tetragonal CuZn<sub>2</sub>Sc<sub>2</sub> (I4/mmm), (101)-oriented surface
functional: ML-r2SCAN+rVV10
surface energy: 1.79 J/m2

Cr2IrB2 (Immm), (100) surface
functional: ML-r2SCAN
work function: 4.53 eV

monoclinic NpCsN<sub>2</sub> (C2/m)
functional: ML-HSE06
estimated band gap: 1.96 eV

monoclinic SrB<sub>2</sub>Se<sub>4</sub> (P2<sub>1</sub>/c), (110)-oriented surface, from the bulk band edges
functional: ML-HSE06
ionization energy: 5.70 eV

non-crystalline 59TeO<sub>2</sub>·24HfO<sub>2</sub>·11ZrO<sub>2</sub>·6TiO<sub>2</sub>
functional: ML-r2SCAN
remark: a learned potential made the glass
static dielectric constant: 18.1

monoclinic PtBi<sub>4</sub>Ti<sub>2</sub>K<sub>4</sub>CO<sub>16</sub> (P2<sub>1</sub>)
functional: ML-PBEsol
estimated band gap: 1.45 eV

orthorhombic InPO<sub>4</sub> (010)/orthorhombic Cu<sub>2</sub>HgSiSe<sub>4</sub> (110) stack
functional: ML-r2SCAN+rVV10
remark: this method failed a lab check
work of separation: 0.47 J/m²

Tl(0001) on LiCl(110) (rock salt structure)
functional: ML-r2SCAN+rVV10
remark: this method failed a lab check
work of separation: 0.28 J/m²

Nb4MoSi3 (P63/mmc), neutral Nb vacancy, Nb-rich
functional: ML-r2SCAN
formation energy: 2.30 eV

monoclinic BiH<sub>4</sub>AsO<sub>2</sub> (P2<sub>1</sub>/c), (10-1)-oriented surface, from the bulk band edges
functional: ML-HSE06
ionization energy: 5.53 eV

triclinic C<sub>23</sub>H<sub>29</sub>O<sub>4</sub>P (P1)
functional: ML-r2SCAN+rVV10
mean electron effective mass: 9.4 m_e

monoclinic Tl<sub>3</sub>Hf<sub>6</sub>Y<sub>2</sub>C<sub>5</sub> (Cm)
functional: ML-r2SCAN
shear modulus: 84 GPa

triclinic Tl<sub>3</sub>Zr<sub>3</sub>SbOF<sub>16</sub> (P-1)
functional: ML-r2SCAN
estimated band gap: 4.21 eV

rhombohedral ScZn<sub>2</sub>KO<sub>4</sub> (R-3m), (10-14)-oriented surface
functional: ML-r2SCAN+rVV10
surface energy: 0.97 J/m2

Mg<sub>2</sub>La/6H-SiC (000-1)
functional: ML-r2SCAN
interface energy: 1.13 J/m²

tetragonal Rh<sub>3</sub>Sc (I4/mmm), (101)-oriented surface
functional: ML-r2SCAN+rVV10
work function: 4.00 eV

amorphous Zn63Hf37 oxide
functional: ML-r2SCAN+rVV10
remark: a learned potential made the glass
density: 7.36 g/cm³

BaIr2Sn2 (R-3m)
functional: ML-r2SCAN
mean linear thermal expansion at 300 K: 10.5 ppm/K

rhombohedral Mg<sub>2</sub>Y<sub>2</sub>O<sub>5</sub> (R32), Y antisite on the Mg site (Y<sub>Mg</sub>), optimal growth conditions for forming the defect
functional: ML-r2SCAN with HSE06 band edges
remark: further charges may be stable
formation energy with Fermi level in mid gap: -0.66 eV

non-crystalline Ga<sub>8</sub>Si<sub>6</sub>Sb<sub>25</sub>Se<sub>61</sub>
functional: ML-HSE06
remark: a learned potential made the glass
estimated gap without tail states: 2.11 eV

Bi6PtAu2Se3 (Pmm2)
functional: ML-HSE06
formation energy: -0.22 eV/atom

monoclinic AcKRb<sub>2</sub>Cl<sub>6</sub> (P2<sub>1</sub>/c)
functional: ML-r2SCAN+rVV10
mean electron effective mass: 0.48 m_e

FrCa4Al2B8O18Br3 (P42nm)
functional: ML-r2SCAN0
remark: without LO-TO splitting
highest zone-center phonon frequency: 1508 cm-1

non-crystalline 56.2La<sub>2</sub>O<sub>3</sub>·25SrO·18.8TiO<sub>2</sub>
functional: ML-r2SCAN
remark: a learned potential made the glass
static dielectric constant: 23.6

orthorhombic Rh<sub>3</sub>Ni<sub>2</sub>In<sub>3</sub>Zr<sub>5</sub> (Imm2)
functional: ML-PBEsol
phonon-limited resistivity at 300 K: 97 μΩ cm

triclinic ordered In<sub>0.5</sub>Ga<sub>0.5</sub>IrSe<sub>3</sub> (P-1), temperature: 300
functional: ML-r2SCAN+rVV10
mean lattice thermal conductivity with one isotope of each element at 300 K by the Boltzmann equation in r2SCAN: 5.3 W/(m K)

a-SiO<sub>2</sub>/a-HfO<sub>2</sub> interface with Ra–Zr oxide interlayer (cation ratio 50:50)
functional: ML-r2SCAN
remark: a learned potential made the glass; this method failed a lab check; the HfO2 is largely crystalline
threshold shift: -0.739 V

monoclinic ZrSe<sub>3</sub> (001)/tetragonal Ba<sub>2</sub>HfS<sub>4</sub> (001) stack
functional: ML-r2SCAN+rVV10
remark: this method failed a lab check
work of separation: 0.38 J/m²

orthorhombic AlLu<sub>3</sub>Si<sub>3</sub> (Cmcm)
functional: ML-r2SCAN
formation energy: -0.73 eV/atom

trigonal Bi<sub>5</sub>Nb<sub>3</sub>Ta<sub>3</sub>C<sub>5</sub> (P-3m1)
functional: ML-r2SCAN
formation energy: -0.42 eV/atom

amorphous Hf47Se47Si6 oxide
functional: ML-r2SCAN+rVV10
remark: a learned potential made the glass
Young's modulus: 68 GPa

monoclinic BV<sub>3</sub>O<sub>9</sub> (P2<sub>1</sub>/m), O self-interstitial (O<sub>i</sub>), optimal growth conditions for forming the defect
functional: ML-r2SCAN with HSE06 band edges
remark: further charges may be stable
formation energy with Fermi level in mid gap: 1.95 eV